# A fitted model's guesses for materials that may not exist

Task: estimate the ML-DFT-r2SCAN result for hexagonal La3AgSiSe7 in P63.
Answer: (e31,f²/ε)_max 1.89 GPa

Q: What does ML-DFT-r2SCAN give for tetragonal SrSn2P2 (strontium tin phosphide) in P42mc?
A: The (e31,f²/ε)_max is 0.20 GPa.

Task: estimate the ML-r2SCAN+rVV10 and r2SCAN result for monoclinic AgZnInSe3 (silver zinc indium selenide) in Cm.
Answer: (e31,f²/ε)_max 0.56 GPa

Q: What does ML-DFT-r2SCAN give for Tb3CuSnS7 in P63?
A: The (e31,f²/ε)_max is 3.14 GPa.

Task: estimate the ML-DFT-r2SCAN result for monoclinic Cd2OSe in Cc.
Answer: (e31,f²/ε)_max 5.80 GPa

Q: What does ML-r2SCAN+U and HSE06 give for monoclinic K3Cu2F7 (potassium copper fluoride) in C2?
A: The (e31,f²/ε)_max is 0.47 GPa.

Q: What does ML-DFT-r2SCAN give for rhombohedral K3MoO3F3 in R3?
A: The (e31,f²/ε)_max is 0.80 GPa.

Q: What does ML-DFT-r2SCAN give for monoclinic Re3Si6Sn3W2O27 in C2?
A: The (e31,f²/ε)_max is 1.45 GPa.

Q: What does ML-DFT-r2SCAN give for hexagonal Ho3AuSnS7 (holmium gold tin sulfide) in P63?
A: The (e31,f²/ε)_max is 2.27 GPa.

Q: What does ML-DFT-r2SCAN give for rhombohedral cadmium metastannate in R3c?
A: The (e31,f²/ε)_max is 1.39 GPa.

Task: estimate the ML-r2SCAN and PBEsol+U result for CoGa2S4 in I-4.
Answer: (e31,f²/ε)_max 0.17 GPa

Task: estimate the ML-DFT-r2SCAN result for Nb12MoO33 in C2.
Answer: (e31,f²/ε)_max 1.37 GPa